Calculated results with some random noise added

compound & symmetry & case & functional & remark & result \\
\hline
beta-Ga2O3 & - & Be on the Ga sublattice and an extra Li atom between lattice sites on neighbouring sites & approximate HSE06 & - & ε(+1/0) referenced to the valence band edge 0.84 eV \\
bixbyite In2O3 & - & complex of a H_i interstitial and an extra, interstitial O atom & approximate HSE06 & - & energy of the +2/+1 transition above the valence band top 0.64 eV \\
Si-I & - & B on Si's site next to interstitial Ni & approximate HSE06 & - & E(0/-1) − E_VBM 0.58 eV \\
HfO2 & Pca21 & Zr on Hf's site next to interstitial H & approximate HSE06 & - & transition level above valence band (+1/-1) 3.83 eV \\
C & Fd-3m & nearest-neighbour configuration of the H interstitial and one B atom in place of a host C atom & approximate HSE06 & - & transition level above valence band (0/-1) 4.18 eV \\
m-ZrO2 & - & single Ge atom replacing Zr and a single Y atom replacing Zr on neighbouring sites & approximate HSE06 & - & transition level above valence band (-1/-3) 4.04 eV \\
3C-SiC & F-43m & Al substituting for Si paired with the C-on-Si substitution at nearest-neighbour distance & approximate HSE06 & - & 0/-1 level relative to the VBM 0.39 eV \\
wurtzite GaN & - & Fe in place of one Ga atom beside C replacing a Ga atom & approximate HSE06 & - & +2/+1 ionization level above the VBM -0.06 eV \\
zinc-blende GaP & - & nearest-neighbour configuration of Zn substituting for Ga and a single Cd atom replacing Ga & approximate HSE06 & - & thermodynamic 0/-1 level above the valence band 0.02 eV \\
fluorite CaF2 & - & O atom occupying a F site & approximate HSE06 & the host may rearrange around O_F(+2); the host may rearrange around O_F(+1) & ε(+2/+1) referenced to the valence band edge 1 eV \\
cubic BN & - & O on the N sublattice and a vacancy left by a missing N atom on neighbouring sites & approximate HSE06 & O_N–v_N(-2) can rearrange into a lower defect; O_N–v_N(-2) has rearranged away from the named sites; O_N–v_N can rearrange into a lower defect; at or just beyond a band edge in HSE06 & transition level above valence band (0/-2) 6.45 eV \\
crystalline InGaZnO4, with Ga and Zn ordered in rows & - & complex of the O interstitial and one Al atom in place of a host Ga atom at nearest-neighbour separation & approximate HSE06 & - & 0/-2 level relative to the VBM 2.67 eV \\
wurtzite AlN & - & single Ca atom replacing Al in the first coordination shell of one Hf atom in place of a host Al atom & approximate HSE06 & at or just beyond a band edge in HSE06 & position of the -1/-2 level above the VBM 5.8 eV \\
zircon (ZrSiO4) & - & 1NN complex of one Y atom in place of a host Zr atom with one P atom in place of a host Si atom & approximate HSE06 & - & position of the 0/-2 level above the VBM 6.1 eV \\
zinc-blende GaAs & - & Ga substituting for As with the H interstitial as its nearest neighbour & approximate HSE06 & - & +1/0 level relative to the VBM 0.75 eV \\
zinc-blende CdTe & F-43m & complex of a Cl_Te substitution and gallium in place of one cadmium atom & approximate HSE06 & - & energy of the +2/0 transition above the valence band top 0.62 eV \\
Hf0.5Zr0.5O2 in hafnia's polar orthorhombic form, with Hf and Zr in alternate (001) planes & - & nearest-neighbour configuration of C on the O sublattice and Y occupying one Zr site & approximate HSE06 & C_O–Y_Zr(+5) has rearranged away from the named sites; C_O–Y_Zr(+5) may not be converged; the host may rearrange around C_O–Y_Zr(+3) & ε(+5/+3) above the valence band maximum 2.54 eV \\
2H-WSe2 & - & complex of substitutional Re on the W sublattice and a missing W atom & approximate HSE06 & at or just beyond a band edge in HSE06 & E(+1/0) − E_VBM 0.1 eV \\
α-quartz SiO2 & - & Hf on the Si site paired with a Cu interstitial & approximate HSE06 & - & transition level above valence band (+2/+1) 1.6 eV \\